Q: What does ML-r2SCAN give for the largely disordered Sr3Re–amorphous HfO2 interface, interfacial oxygen 4.5 nm⁻² (remark: a learned potential made the glass; this method failed a lab check)?
A: The effective work function (EWF) is 3.3 eV.

Task: estimate the ML model of an optimally tuned hybrid with spin-orbit coupling result for Nb2AlGaCl16 in Cmcm.
Answer: estimated VBM–CBM gap 4.9 eV